Approximate values from a learned model for possibly hypothetical materials (not calculations)

Crystal & Method & Remark & Work of separation (WoS) [J m⁻²] \\
\hline
MnP-structured NiSi(210)–Sb(0001) interface & ML-r2SCAN+rVV10 & this method failed a lab check & 1.09 \\
Zn(0001) on HfO2(001) (baddeleyite structure) & ML-r2SCAN+rVV10 & this method failed a lab check & 0.64 \\
rhombohedral oxyfluoride-structured YOF(0001)–Ru(0001) interface & ML-r2SCAN+rVV10 & this method failed a lab check & 0.60 \\
TiN(001) on WB(110) (α-MoB structure) & ML-r2SCAN+rVV10 & this method failed a lab check & 2.08 \\